Surrogate-model predictions

## cubic diamond (C), Au–Te defect pair (AuC–TeC)
ML-hybrid DFT (HSE06) results
pairing energy (neutral pair from neutral constituents, energy cost of separating the pair): 6.6 eV